Estimated by a model fitted to DFT

| compound | symmetry | system | functional | remark | result |
|---|---|---|---|---|---|
| α-quartz SiO2 | - | one C atom in place of a host O atom and a single P atom replacing O on neighbouring sites | estimated HSE06 | shallow levels aren't counted | E(+3/+2) − E_VBM 0.45 eV |
| monoclinic HfO2 | - | Cu_i interstitial beside Ag substituting for Hf | estimated HSE06 | shallow levels aren't counted | transition level above valence band (0/-1) 1.71 eV |
| InGaZnO4 | P2/m | Ba on Ga's site next to interstitial Li, an ordered alloy | ML-HSE06 | shallow levels aren't counted | transition level above valence band (+1/0) 0.82 eV |
| CaF2 | Fm-3m | Lu on Ca's site next to W on Ca's site | estimated HSE06 | shallow levels aren't counted | -1/-2 thermodynamic level (from VBM) 8.76 eV |
| bixbyite In2O3 | Ia-3 | interstitial C and a single W atom replacing In on neighbouring sites | ML-estimated HSE06 | shallow levels aren't counted | ε(+2/+1) referenced to the valence band edge 2.44 eV |
| monoclinic ZrO2 | P21/c | V_Zr vacancy beside substitutional carbon on the oxygen sublattice | ML-estimated HSE06 | shallow levels aren't counted | transition level above valence band (+2/0) 2.76 eV |
| C | Fd-3m | Be on the C site next to interstitial K | surrogate HSE06 | shallow levels aren't counted | +1/0 thermodynamic level (from VBM) 0.87 eV |
| HfSiO4 | I41/amd | La_Hf-V_O pair | surrogate HSE06 | shallow levels aren't counted | E(-1/-2) − E_VBM 6.66 eV |
| orthorhombic Si2N2O | - | Ca_Si-O_i complex | surrogate HSE06 | shallow levels aren't counted | position of the -2/-4 level above the VBM 4.14 eV |
| tetragonal SrTiO3 | I4/mcm | La atom occupying a Ti site paired with Te substituting for O | surrogate HSE06 | shallow levels aren't counted | ε(+5/+3) above the valence band maximum 0.82 eV |
| zinc-blende SiGe | F-43m | cadmium atom occupying a silicon site next to scandium substituting for silicon, an ordered alloy | ML-predicted HSE06 | shallow levels aren't counted | location of ε(-2/-3) above the valence band edge 0.89 eV |
| zinc-blende GaAs | - | Li at a site normally held by Ga as a nearest neighbour of the Zn-on-Ga substitution | ML-predicted HSE06 | shallow levels aren't counted | transition level above valence band (0/-1) 0.1 eV |
| β-Ga2O3 | - | arsenic substituting for oxygen next to a Be_i interstitial | surrogate HSE06 | shallow levels aren't counted | +7/+5 level relative to the VBM 0.61 eV |
| hexagonal La2O3 | - | nearest-neighbor pair of interstitial Na and C on the O site | ML-predicted HSE06 | shallow levels aren't counted | +5/+3 level, VBM-referenced 2.81 eV |
| diamond-cubic Ge | - | Li_i-Li_i complex | ML-estimated HSE06 | shallow levels aren't counted | +2/0 thermodynamic level (from VBM) 0.63 eV |
| 2H-WS2 | - | substitutional Se on the S sublattice paired with a Cl interstitial | ML-HSE06 | shallow levels aren't counted | position of the 0/-1 level above the VBM 1.2 eV |
| cassiterite (SnO2) | - | single S atom replacing O and the F-on-O substitution side by side | surrogate HSE06 | shallow levels aren't counted | E(+7/+5) − E_VBM 0.37 eV |
| 3C-SiC | - | single Bi atom replacing Si directly beside O occupying one Si site | estimated HSE06 | shallow levels aren't counted | transition level above valence band (+3/+2) 0.14 eV |
| θ-Al2O3 | - | 1NN complex of the Sr-on-Al substitution with F at a site normally held by O | ML-estimated HSE06 | shallow levels aren't counted | ε(0/-2) − E_V 6.31 eV |
| 2H-AlN | - | vanadium interstitial next to Li on the Al site | estimated HSE | shallow levels aren't counted | transition level ε(+2/+1) measured from the VBM 1.26 eV |
| Si-I | - | Li_i-Mn_i pair | estimated HSE06 | shallow levels aren't counted | thermodynamic charge transition level (+1/0) from the valence band 0.95 eV |
| 2H-WSe2 | P63/mmc | C in place of one W atom next to Sc on the W site | ML-HSE06 | shallow levels aren't counted | (0/-1) level measured from the valence band maximum 0.41 eV |
| MgO | Fm-3m | complex of Nb in place of one Mg atom and interstitial Ni | surrogate HSE06 | shallow levels aren't counted | energy of the +3/+2 transition above the valence band top 3.03 eV |
| litharge-type SnO | - | substitutional Sr on the Sn site and one S atom in place of a host O atom side by side | ML-predicted HSE06 | shallow levels aren't counted | transition level for +1/0 relative to the VBM 0.19 eV |
| zinc-blende InP | F-43m | La_In substitutional defect with one Na atom in place of a host In atom as its nearest neighbour | ML-predicted HSE06 | shallow levels aren't counted | (0/-1) level measured from the valence band maximum 0.27 eV |
| wurtzite ZnO | P63mc | Ga on Zn's site next to interstitial vanadium (V, which isn't a vacancy) | surrogate HSE06 | shallow levels aren't counted | trap level Et − Ev (+3/+2) 1.44 eV |
| Hf0.5Zr0.5O2 in hafnia's polar orthorhombic form, with Hf and Zr in alternate (001) planes | - | first-neighbour pair formed by substitutional Si on the Hf site and one C atom in place of a host Zr atom | surrogate HSE06 | shallow levels aren't counted | location of ε(0/-2) above the valence band edge 4.37 eV |
| wurtzite GaN | P63mc | Sc occupying one Ga site next to Na substituting for Ga | ML-estimated HSE06 | shallow levels aren't counted | transition level above valence band (0/-1) 0.63 eV |
| zinc-blende AlAs | F-43m | nearest-neighbor pair of a Te_As substitution and Mo in place of one Al atom | estimated HSE06 | shallow levels aren't counted | E(+1/0) − E_VBM 1.31 eV |
| hexagonal GeO2 | - | Al_Ge-Ti_Ge complex | estimated HSE06 | shallow levels aren't counted | transition level above valence band (0/-1) 1.7 eV |
| cuprite Cu2O | - | Sb_Cu-Zn_Cu complex | ML-estimated HSE06 | shallow levels aren't counted | transition level above valence band (+1/0) 1.6 eV |